Estimates for ideal, clean interfaces

According to ML-r²SCAN+rVV10, TiAl (101)/Si-terminated Mo3Si (110) (remark: this method has passed no lab check, and failed one on pairs that react) has an interface separation energy of 3.56 J/m2. At the ML-r²SCAN+rVV10 level, Ga (010)/Ti-terminated PbTiO3 (100) (remark: this method failed a lab check: a work of adhesion's change between two substrates) shows an interface separation energy of 0.85 J/m2. According to ML-r²SCAN+rVV10, Fm-3m NbN(100) on Pna21 BiInO3(110) (remark: this method failed a lab check: work of separation) has a work of separation per unit area of 1.45 J/m2. According to ML-r²SCAN+rVV10, NiF2 (100) [P42/mnm]/Ca2Si (001) [Pnma] has a work of separation per unit area of 1.09 J/m2.